# A fitted model's guesses for real and hypothetical materials (not simulated directly)

formula; symmetry; functional; compression modulus [GPa]
LaPd₂Zn; Pnma, No. 62; ML-r2SCAN; 95
Mn₄Sn₃GeSb₈; P2₁, No. 4; ML-r2SCAN; 46.8
Y₂₂Al₉Ge₆B₃₃; P6₃mc, No. 186; ML-r2SCAN; 125
NbRuP; P6̄2m, No. 189; ML-r2SCAN; 262
Ga₆MoO₁₂; R3, No. 146; ML-r2SCAN; 189
Rh3Te8; Pbcn; ML-r2SCAN+rVV10; 80
Sr₃La₂Bi₂S₄; I4cm, No. 108; ML-r2SCAN+rVV10; 51.0
Hf₄CoPd₆Rh₂Au₂; P4₂/mnm, No. 136; ML-r2SCAN; 192